formula & space group & theory & density of states at the Fermi level with spin-orbit coupling [per eV per atom] \\
\hline
hexagonal HfOsAl & P6$_3$/mmc & ML-r²SCAN & 0.543 \\